A fitted model's guesses for real and hypothetical materials (not simulated directly).

Q: What does an ML model of the study of adsorption in HSE06+D4 (starting from r2SCAN+rVV10's structures) give for the (010) surface of CdZn2Te3 [Cc]?
A: The HSE06+D4 adsorption energy of oxygen is 1.99 eV.

Task: estimate the ML-DFT-r2SCAN result for tetragonal Hf3Fe3SiP2 [P-4m2, tetragonal].
Answer: G-modulus 111 GPa

Task: estimate the ML-HSE06+SOC result for the InP0.6875As0.3125/In0.3125Al0.6875As0.4375Sb0.5625 interface on a (001) InP substrate (remark: this method failed a lab check).
Answer: valence band offset of InAs0.3125P0.6875 with respect to In0.3125Al0.6875As0.4375Sb0.5625 -0.55 eV

Task: estimate the ML-DFT-r2SCAN result for tetragonal Fe5Cu3Pd2Pt30 [I-42m, tetragonal].
Answer: plasma frequency 3.81 eV

Task: estimate the ML-r2SCAN+rVV10 result for monoclinic K2TcI4Br2 [C2/m, monoclinic].
Answer: me* 3.1 m_0

Q: What does ML-r2SCAN+rVV10 with HSE06 band edges give for P63/m Ba4Ta2O9(0001) on I-42d MgSiAs2(100)?
A: The valence band offset of Ba4Ta2O9 with respect to MgSiAs2 is -1.77 eV.

Q: What does ML-DFT-r2SCAN give for hexagonal Na2MgPt3 [P63/mmc, hexagonal]?
A: The enthalpy of formation is -0.48 eV/atom.

Q: What does ML-r2SCAN+rVV10 with HSE06 band edges give for Cu on La's site in Ba3LaCuAs4 [P21/c] (remark: further charges may be stable)?
A: The (+1/0) thermodynamic transition level above the valence band edge is 0.12 eV.

Q: What does ML-r2SCAN+rVV10 give for the (001) surface of Cs2Ag2USe4 [C2/m]?
A: The ionization potential (IP) is 1.89 eV.

Q: What does ML-DFT-r2SCAN give for the (10-10) rhombohedral Mn2Co4TiY surface [R-3m, rhombohedral]?
A: The surface formation energy is 2.02 J/m2.

Task: estimate the ML-r2SCAN+rVV10 with HSE06 band edges result for the point defect V_Zn in orthorhombic KNdZnTe3 [Cmcm, orthorhombic] (in the growth that favours it most) (remark: further charges may be stable).
Answer: defect formation enthalpy with the Fermi energy at midgap 0.38 eV

Task: estimate the ML-HSE06+SOC result for the Zn0.4375Mg0.5625S0.5625Se0.4375/Al0.25In0.75P interface on a (001) GaP0.5Sb0.5 substrate (remark: this method failed a lab check).
Answer: conduction band offset of In0.75Al0.25P with respect to Zn0.4375Mg0.5625S0.5625Se0.4375 -0.21 eV

Q: What does ML-DFT-HSE06 give for the (011) monoclinic CsSrBiBr6 surface [P21, monoclinic] (from the bulk band edges)?
A: The ionization potential (IP) is 7.21 eV.

Q: What does ML-r2SCAN+rVV10 give for amorphous Si19.8Y10.5B5.8O64 (remark: a learned potential made the glass)?
A: The formation energy is -3.16 eV/atom.

Task: estimate the ML-r2SCAN with HSE06 band edges result for interstitial H in BiS2 [Pnma] (remark: further charges may be stable).
Answer: (+1/0) thermodynamic transition level above the valence band edge 1.38 eV

Q: What does ML-DFT-r2SCAN give for the (001) tetragonal Cr8Mn surface [I4/mmm, tetragonal]?
A: The workfunction is 3.81 eV.